These calculated values have been blurred a little, so none is exact

Calculations on a pair made of a C-for-O substitution and Na in an interstitial position in α-quartz silicon(IV) oxide with approximate HSE06 hybrid DFT yield a binding energy (positive if they attract) (C_O(-1) + Na_i(+1) → C_O–Na_i(0)) of 1.78 eV.
With approximate HSE06 hybrid DFT, we obtain for a pair made of a Si-for-Ga substitution and a Si-for-In substitution in CuAu-type In0.5Ga0.5As (an ordered alloy) (remark: Si_Ga–Si_In(+2) can rearrange into a lower defect) a binding energy (positive if they attract) (Fermi level at mid-gap) of 0.08 eV.
With approximate HSE06 hybrid DFT, we obtain for a pair made of a substitutional As impurity and a substitutional C impurity in elemental silicon a binding energy (positive if they attract) (As_Si(+1) + C_Si(0) → As_Si–C_Si(+1)) of -0.56 eV.
Calculations on interstitial F next to interstitial F in InGaZnO4 [P2/m] (an ordered alloy) with approximate HSE06 hybrid DFT (remark: F_i can rearrange into a lower defect) yield a binding energy (positive if they attract) (F_i(0) + F_i(0) → F_i–F_i(0)) of 2.39 eV.
With approximate HSE06 hybrid DFT, we obtain for Ti on Hf's site next to interstitial H in HfZrO4 [Pc] (an ordered alloy) a binding energy (positive if they attract) (Ti_Hf(-1) + H_i(-1) → Ti_Hf–H_i(-2)) of -0.06 eV.
Calculations on a pair made of a B-for-Ga substitution and an As-site vacancy in gallium monoarsenide with approximate HSE06 hybrid DFT (remark: B_Ga–v_As can rearrange into a lower defect; v_As can rearrange into a lower defect) yield a binding energy (positive if they attract) (Fermi level at mid-gap) of 0 eV.
Calculations on Mg on Al's site next to Sr on La's site in rhombohedral LaAlO3 [R-3c] with approximate HSE06 hybrid DFT (remark: the host may rearrange around Mg_Al–Sr_La(+2); the host may rearrange around Mg_Al–Sr_La(+1)) yield a transition level above valence band (+2/+1) of -0.12 eV.
Calculations on P on Si's site next to a vacancy of Zr in ZrSiO4 [I41/amd] with approximate HSE06 hybrid DFT (remark: P_Si–v_Zr can rearrange into a lower defect) yield a transition level below conduction band (-1/-3) of 4.74 eV.
With approximate HSE06 hybrid DFT, we obtain for a pair made of a Ti-site vacancy and H in an interstitial position in tetragonal strontium titanium trioxide (remark: sensitive to the host's soft mode; the perfect host can distort, which the reference lacks; the host may rearrange around v_Ti–H_i(+1)) a transition level above valence band (+1/-3) of 1.16 eV.
With approximate HSE06 hybrid DFT, we obtain for a pair made of an Al-for-B substitution and a Si-for-B substitution in h-boron nitride a transition level above valence band (0/-1) of 3.24 eV.
With approximate HSE06 hybrid DFT, we obtain for Si on In's site next to Sn on In's site in zinc-blende InP [F-43m] (remark: at or just beyond a band edge in HSE06) a transition level above valence band (+2/+1) of 1.36 eV.
With approximate r2SCAN meta-GGA, we obtain for Pd migration by the vacancy mechanism in TiC [Fm-3m] (rock-salt, on Ti's site, paired with a vacancy of Ti) (remark: The search reached its limit of time before it had tried every likely hop, so a lower path is likelier than usual; The C atoms round a vacancy of Ti can bond to each other in many ways, of which a search meets only some) a migration barrier (in all three dimensions) of 6.26 eV.
With approximate r2SCAN meta-GGA, we obtain for migration of the Ta(Ru)–V(Ru) pair in elemental ruthenium a migration barrier (in all three dimensions) of 2.43 eV.
Calculations on a pair made of a W-for-Hf substitution and an Y-for-Hf substitution in baddeleyite-type hafnium(IV) oxide with approximate HSE06 hybrid DFT yield a binding energy (positive if they attract) (W_Hf(0) + Y_Hf(-1) → W_Hf–Y_Hf(-1)) of 0.16 eV.
Calculations on Sn(i) diffusion in zinc monoxide (q=+2) with approximate HSE06 hybrid DFT yield a migration barrier (within the (0 0 1) plane) of 1.29 eV.
With approximate HSE06 hybrid DFT, we obtain for a pair made of a vanadium-for-Si substitution and a Si-site vacancy in 4H-carborundum (remark: vanadium_Si–v_Si(0) can rearrange into a lower defect; vanadium_Si–v_Si can rearrange into a lower defect) a transition level above valence band (0/-1) of 1.31 eV.
With approximate HSE06 hybrid DFT, we obtain for a pair made of an O antisite on the N site and a N-site vacancy in sinoite (disilicon dinitride oxide) (remark: v_N can rearrange into a lower defect) a binding energy (positive if they attract) (O_N(0) + v_N(-1) → O_N–v_N(-1)) of 1.79 eV.
Calculations on Sb(i) diffusion in yttrium sesquioxide [Ia-3] (bixbyite, q=+5) with approximate r2SCAN meta-GGA (remark: r2SCAN's barrier changed by -0.42 eV from the smaller supercell to the larger, so it may not be converged in the cell's size; In r2SCAN a form with the displaced host atom further from the guest, or the host further rearranged, lies up to 0.3 eV below the lowest compact form) yield a migration barrier (in all three dimensions) of 1.44 eV.
Calculations on a vacancy of Se next to a vacancy of Zn in zinc-blende ZnSe [F-43m] with approximate HSE06 hybrid DFT (remark: the host may rearrange around v_Se–v_Zn(+2)) yield a transition level above valence band (+2/+1) of -0.04 eV.
With approximate HSE06 hybrid DFT, we obtain for N on O's site next to Sr on Zr's site in monoclinic ZrO2 [P21/c] a transition level above valence band (+3/+2) of 0.97 eV.
With approximate HSE06 hybrid DFT, we obtain for a pair made of a Cd-for-Ga substitution and F in an interstitial position in gallium mononitride (remark: Cd_Ga–F_i can rearrange into a lower defect; F_i can rearrange into a lower defect) a binding energy (positive if they attract) (Fermi level at the conduction band's bottom) of -0.17 eV.
Calculations on a pair made of a Mo-for-W substitution and a N-for-Se substitution in 2H-tungsten(IV) selenide with approximate HSE06 hybrid DFT (remark: at or just beyond a band edge in HSE06) yield a transition level below conduction band (+1/0) of 1.21 eV.
With approximate HSE06 hybrid DFT, we obtain for a pair made of a Mg-for-Sc substitution and a N-for-O substitution in cubic scandium sesquioxide a transition level above valence band (+2/+1) of 2.01 eV.
With approximate HSE06 hybrid DFT, we obtain for P on Ge's site next to interstitial O in zinc-blende SiGe [F-43m] (an ordered alloy) a transition level above valence band (+1/-1) of 0.89 eV.
With approximate HSE06 hybrid DFT, we obtain for a pair made of a Zn-site vacancy and H in an interstitial position in zinc telluride a transition level above valence band (0/-1) of -0.22 eV.
With approximate HSE06 hybrid DFT, we obtain for a pair made of a S-for-P substitution and a Zn-for-Ga substitution in gallium monophosphide a binding energy (positive if they attract) (S_P(+1) + Zn_Ga(-1) → S_P–Zn_Ga(0)) of 0.53 eV.
With approximate HSE06 hybrid DFT, we obtain for a pair made of a substitutional As impurity and a substitutional P impurity in germanium a binding energy (positive if they attract) (As_Ge(+1) + P_Ge(+1) → As_Ge–P_Ge(+2)) of -0.57 eV.
Calculations on a pair made of a N-for-S substitution and a Mo-site vacancy in molybdenite (moly disulfide) [P63/mmc] with approximate HSE06 hybrid DFT (remark: N_S–v_Mo(-1) can rearrange into a lower defect; the host may rearrange around N_S–v_Mo(-2); N_S–v_Mo can rearrange into a lower defect) yield a transition level above valence band (-1/-2) of 0.88 eV.
With approximate r2SCAN meta-GGA, we obtain for Ge migration by the interstitial mechanism in BAs [F-43m] (zinc-blende, charge 0) a migration barrier (in all three dimensions) of 1.53 eV.
With approximate HSE06 hybrid DFT, we obtain for migration of the C(N)–V(N) pair in aluminium nitride (q=+2) a migration barrier (within the (0 0 1) plane) of 2.94 eV.
With approximate HSE06 hybrid DFT, we obtain for a pair made of a N-for-O substitution and an O-site vacancy in θ-aluminum(III) oxide [C2/m] a binding energy (positive if they attract) (N_O(-1) + v_O(+2) → N_O–v_O(+1)) of 1.56 eV.
With approximate HSE06 hybrid DFT, we obtain for W(i) diffusion in germanium(IV) oxide [P42/mnm] (rutile, q=+6) (remark: r2SCAN's barrier changed by -0.87 eV from the smaller supercell to the larger, so it may not be converged in the cell's size; In r2SCAN a form with the displaced host atom further from the guest, or the host further rearranged, lies up to 0.9 eV below the lowest compact form) a migration barrier (along [0 0 1]) of 1.64 eV.